Estimates for ideal, clean interfaces

Formula & Method & Remark & Result \\
\hline
I4/m Ta4N5(100) on top of Pnma PdSi(101) & ML-estimated r²SCAN+rVV10 & - & interface separation energy 2.19 J m-2 \\
P4_2/mnm CrO2(100) on top of P-1 Mg2V2O7(001) & ML-estimated r²SCAN+rVV10 & this method failed a lab check: work of separation & interface separation energy 1.17 J m-2 \\
I4/mcm Hf2Si(001) on top of Pbam Ru5Si3(010) & ML-estimated r²SCAN+rVV10 & - & interface separation energy 4.79 J m-2 \\
P6/mmm TiB2(10-12) on top of Fd-3m Si(100) & ML-estimated r²SCAN+rVV10 & this method failed a lab check: work of separation & interface separation energy 3.39 J m-2 \\
Cmcm YSi(111) on top of P2_1/m MoTe2(001) & ML-estimated r²SCAN+rVV10 & - & interface separation energy 0.88 J m-2 \\
P-31c Ti6O(0001) on top of P6_3/mmc Os(10-11) & ML-estimated r²SCAN+rVV10 & - & interface separation energy 6.89 J m-2 \\
P63/mmc Hf(0001) on P6/mmm YGa2(0001) & ML-estimated r²SCAN+rVV10 & - & interface separation energy 3.41 J m-2 \\
AgMg(110) in contact with V-terminated VB2(0001) & ML-estimated r²SCAN+rVV10 & this method has passed no lab check, and failed one on pairs that react & work of interfacial separation per unit area 3.23 J m-2 \\
Fm-3m NdTe(100) on top of P-3m1 Ag2F(10-10) & ML-estimated r²SCAN+rVV10 & - & interface separation energy 1.95 J m-2 \\
TiAl(101) in contact with HfGeO4(112) & ML-estimated r²SCAN+rVV10 & this method failed a lab check: a work of adhesion's change between two substrates & work of interfacial separation per unit area 2.58 J m-2 \\
Fm-3m DyH2(111) on top of Pm-3m Sc3InN(100) & ML-estimated r²SCAN+rVV10 & - & interface separation energy 1.66 J m-2 \\
Pm-3m LaZn(110) on Fm-3m Ag(110) & ML-estimated r²SCAN+rVV10 & - & interface separation energy 2.13 J m-2 \\